{"formula": "monoclinic AgCuNa4P2", "sg": "#12", "xc": "ML-r²SCAN", "electronic contribution to the dielectric constant from r2SCAN": 8.4}
{"formula": "vanadium (110)/β-gallia-type gallium oxide (010)", "xc": "ML-r2SCAN+rVV10 with HSE06 band edges", "electron Schottky barrier [eV]": 0.40}
{"formula": "monoclinic Dy2O3", "sg": "#12", "case": "Ge_O, in the growth that favours it most", "xc": "ML-r2SCAN with HSE06 band edges", "remark": "further charges may be stable", "defect formation energy at mid-gap [eV]": 3.17}
{"formula": "orthorhombic Co2MoC2(0 0 1) slab", "sg": "#63", "xc": "ML-r²SCAN", "surface energy γ [J/m²]": 2.15}
{"formula": "trigonal PbSnZn2Rb6F16", "sg": "#164", "case": "V_F", "xc": "ML-HSE", "remark": "further charges may be stable", "(0/+1) donor level above the valence band [eV]": 3.72}
{"formula": "sodium (110)/Si-terminated lanthanum oxyorthosilicate (010)", "xc": "ML-r2SCAN+rVV10", "remark": "this method failed a lab check", "ideal work of separation (W_sep) [J/m²]": 0.55}
{"formula": "monoclinic Cu3Co3ZrGe3", "sg": "#12", "case": "neutral V_Ge, Ge-rich", "xc": "ML-r²SCAN", "E_form [eV]": 2.07}
{"formula": "triclinic CuSrSb2O5", "sg": "#2", "xc": "ML-r²SCAN", "remark": "without LO-TO splitting", "highest-frequency Γ mode without LO–TO splitting [cm-1]": 708}
{"formula": "monoclinic ZnPt8Mn2", "sg": "#12", "xc": "ML-r²SCAN", "plasma energy [eV]": 2.54}
{"formula": "rhombohedral W2Zn2SrBa3O12", "sg": "#160", "case": "F_O", "xc": "ML-HSE", "remark": "further charges may be stable", "(0/+1) donor level above the valence band [eV]": 3.85}
{"formula": "a-Ge29S71", "xc": "ML-HSE", "remark": "a learned potential made the glass", "estimated band gap Eg excluding band-tail states [eV]": 3.14}
{"formula": "tetragonal Au2PdMn", "sg": "#119", "xc": "ML-r²SCAN", "K0 [GPa]": 150}
{"formula": "GaIn4Ge3Te4", "sg": "F-43m", "xc": "ML-r²SCAN", "modulus of elasticity in shear [GPa]": 14.0}
{"formula": "BL Sb2PtS6", "xc": "ML-r2SCAN+rVV10", "remark": "this method failed a lab check", "interfacial work of separation [J/m²]": 0.296}
{"formula": "Ca12As5N2", "sg": "C2/m", "xc": "ML-r²SCAN", "resistivity ρ at 300 K [uOhm cm]": 90}
{"formula": "1L-PdSe2 on an iron (110) electrode", "xc": "ML-r2SCAN+rVV10", "energy per unit area to separate the interface into unrelaxed slabs [J/m²]": 3.82}
{"formula": "monoclinic Ag4Cu2In(0 0 1) slab", "sg": "#10", "xc": "ML-r2SCAN+rVV10", "electron work function [eV]": 4.37}
{"formula": "rhombohedral NbAl2FrO6", "sg": "#148", "xc": "ML-PBE0", "static relative permittivity": 10.0}
{"formula": "β-Al0.75In0.25GaO3/β-Al1.25In0.25Ga0.5O3 on β-Ga2O3(010)", "xc": "an ML model of a dielectric-dependent hybrid + SOC", "remark": "this method failed a lab check", "valence band offset of β-Al0.75In0.25GaO3 with respect to β-Al1.25In0.25Ga0.5O3 [eV]": 0.15}
{"formula": "hexagonal Cu9Mg2Pr", "sg": "#194", "xc": "ML-r²SCAN", "E_form [eV/atom]": -0.13}
{"formula": "SrY2O4", "sg": "Fd-3m", "case": "Zr on Y's site", "xc": "ML-r2SCAN with HSE06 band edges", "remark": "further charges may be stable", "(0/+1) donor level above the valence band [eV]": 4.90}
{"formula": "rhombohedral Sn6Be7K4Sb10", "sg": "#161", "case": "temperature: 300", "xc": "ML-r²SCAN", "average lattice thermal conductivity κL at room temperature without isotope scattering (Boltzmann transport equation, r2SCAN) [W/m·K]": 1.08}
{"formula": "amorphous 78GeO2·9.8Al2O3·9.8B2O3·2.4Y2O3", "xc": "ML-r²SCAN", "remark": "a learned potential made the glass", "static dielectric constant": 6.46}
{"formula": "ZrAu3P2", "sg": "P42/mcm", "xc": "ML-r2SCAN+rVV10", "E_form [eV/atom]": -0.35}
{"formula": "amorphous 50.4Al2O3·40TiO2·9.6Sc2O3", "xc": "ML-r2SCAN with HSE06's shift", "remark": "a learned potential made the glass; this method failed a lab check", "estimated band gap energy by the Tauc method [eV]": 4.42}
{"formula": "BeHf on amorphous ZrO2 with 7 O/nm² between them", "xc": "ML-r²SCAN", "remark": "a learned potential made the glass; this method failed a lab check", "eWF [eV]": 3.59}
{"formula": "PbSn0.25Ti0.75O3/bismuth scandate interface, strained to BaSnO3 (001)", "xc": "an ML model of a dielectric-dependent hybrid + SOC", "remark": "this method failed a lab check", "valence band offset of PbSn0.25Ti0.75O3 with respect to BiScO3 [eV]": 0.16}
{"formula": "a-Nd21Y5Sb3Se6S65", "xc": "ML-r2SCAN+D3", "remark": "a learned potential made the glass", "estimated band gap Eg excluding band-tail states [eV]": 2.04}
{"formula": "Pr0.7Ho0.3O1.5/gallium nitride interface", "xc": "ML-r2SCAN with hybrid band edges", "remark": "a learned potential made the glass; this method failed a lab check; 4f levels left out", "conduction-band offset ΔEc (Pr0.7Ho0.3O1.5 minus GaN) [eV]": 1.40}
{"formula": "triclinic MgGeO3", "sg": "#2", "case": "Mg_i, in the growth that favours it most", "xc": "ML-r2SCAN with HSE06 band edges", "remark": "further charges may be stable", "defect formation energy at mid-gap [eV]": 1.24}
{"formula": "HfS3", "sg": "P21/m", "case": "(101) surface", "xc": "ML-r2SCAN+D4", "valence band maximum below the vacuum level [eV]": 6.06}
{"formula": "monoclinic SeIn2PTe4", "sg": "#10", "xc": "ML-r2SCAN+rVV10", "E_form [eV/atom]": -0.14}